Estimates, from a fitted model

For each compound: ML-estimated index of refraction; ML-estimated volume per atom [Å³]
AlTlCl4: 1.69 30
CaMoF6: 1.41 17.7
NaYCl2.8I1.2: 1.76 32
RhP0.91As0.09O4: 2.15 11.8
I3In0.05Sb0.95: 3.09 42
Rb0.08La1.92CuO4: 2.33 13.9
Ti5TlSn12Pb2Se28: 3.81 26
Ho2TeO2: 2.56 18.8
Y3ONTe2: 2.75 23
Ta1.4Nb0.6VO6 (No. 136): 2.42 11.2
NaScTl2F6 (No. 225): 1.67 16.0
Mg0.25Cu0.75Cl2: 1.90 22
(NH4)2PdI4: 2.11 18.3
CdCuCl4: 1.86 23
Cs2H2SO5: 1.52 17.1
CsPdI3 (No. 194): 2.35 40
FeSeI7: 3.02 40
Ge2NCl5: 1.68 28
Na2H4SO6: 1.46 10.5
(NH4)2Cd2(CrO4)3: 1.81 10.4
RbBr2I: 1.82 38
K2Be2(SO4)3 (P213): 1.50 13.3
Gd0.5Yb0.5NiO3: 2.60 10.7
K2Cu2(SeO4)3: 1.70 14.6